Output of a DFT surrogate for possibly hypothetical materials (not simulated directly)

Task: estimate the ML-HSE06 result for Ge31S63Si6 glass (remark: a learned potential made the glass).
Answer: estimated Eg excluding tail states 2.88 eV

Task: estimate the ML-DD-RSH-CAM result for a manganese dopant on a molybdenum site (Mn_{Mo}) in disilver dimolybdate in P-1, no. 2 (remark: further charges may be stable).
Answer: trap level Et − Ev (0/−) 1.03 eV

Q: What does ML-r2SCAN give for Hf1 Sb1 Sc1 in I4/mmm, no. 139?
A: The ΔHf is -0.75 eV atom⁻¹.

Task: estimate the ML-r2SCAN+rVV10 result for Ba4 In2 Pd1 Sc2 Se13 Si1 in P-1, no. 2 (remark: without LO-TO splitting).
Answer: top zone-centre optical mode 430 cm^-1